Q: What does ML-HSE give for LaAgTeSe (R3̄m, No. 166)?
A: The estimated band gap is 2.27 eV.

Q: What does ML-r²SCAN give for Y8Mg3As6P2Pd2 (R-3m)?
A: The estimated band gap is 0.00 eV.

Q: What does ML-r2SCAN+D4 give for Si₃S₅ (P1̄, No. 2) (temperature: 300)?
A: The isotope-pure κph at T = 300 K, averaged over directions (BTE, r2SCAN) is 2.45 W/mK.

Task: estimate the ML-HSE result for Si₃SnRu₄SO₁₅ (C2/c, No. 15).
Answer: estimated band gap 1.69 eV

Q: What does ML-r2SCAN with HSE06 band edges give for the c-BN(001)/LaSi interface (remark: this method failed a lab check)?
A: The n-type Schottky barrier is 3.35 eV.

Task: estimate the ML-r²SCAN result for GaSi₃I₃O₁₅(201̄) surface (C2/m, No. 12).
Answer: valence band maximum below the vacuum level 7.40 eV

Task: estimate the ML-HSE06 + spin-orbit coupling result for the SiGe (Ge content 96.875%)–Si₀.₇₈₁₂₅Ge₀.₀₉₃₇₅Sn₀.₁₂₅ heterointerface, coherently strained to (001)-oriented Si (remark: this method failed a lab check).
Answer: valence band offset of Si₀.₀₃₁₂₅Ge₀.₉₆₈₇₅ with respect to Si₀.₇₈₁₂₅Ge₀.₀₉₃₇₅Sn₀.₁₂₅ 0.44 eV

Task: estimate the ML-HSE result for NiV₂O₆ (Pmna, No. 53).
Answer: estimated band gap 3.33 eV

Task: estimate the ML-r2SCAN+rVV10 result for aluminum potassium germanium oxide glass (K/(Al+K+Ge) = 0.27, Ge/(Al+K+Ge) = 0.08) (remark: a learned potential made the glass).
Answer: density ρ 2.76 g/cm³

Q: What does ML-r²SCAN give for V₃ZnC(010) surface (Cmcm, No. 63)?
A: The γ_surf is 2.34 J/m^2.

Q: What does ML-HSE06 + spin-orbit coupling give for the In₀.₁₈₇₅Al₀.₀₆₂₅Ga₀.₇₅As–AlGaAs (Al content 93.75%) heterointerface, coherently strained to (110)-oriented InP (remark: this method failed a lab check)?
A: The conduction band offset of Al₀.₉₃₇₅Ga₀.₀₆₂₅As with respect to In₀.₁₈₇₅Al₀.₀₆₂₅Ga₀.₇₅As is 0.70 eV.

Task: estimate the ML-r²SCAN result for amorphous SiO2/HfO2 with an oxide layer of 50% Tc and 50% Yb, at 3.6×10¹⁴ cations/cm² (remark: a learned potential made the glass; this method failed a lab check; the HfO2 is largely crystalline).
Answer: Vt shift -0.175 V

Q: What does ML-r²SCAN give for Y₂Hf₃Cu₅Sb₄ (I4̄m2, No. 119)?
A: The formation energy from the elements is -0.56 eV per atom.

Task: estimate the ML-r²SCAN result for RbNaBaSn (F4̄3m, No. 216).
Answer: hole mass 0.79 m_0

Task: estimate the ML-HSE result for Tl₂BO₃H (P4/nmm, No. 129).
Answer: estimated band gap 2.97 eV

Task: estimate the ML-HSE result for a Si_As center in CdSiAs₂ (Pna2₁, No. 33) (remark: further charges may be stable).
Answer: E(0/-1) - E_VBM 0.33 eV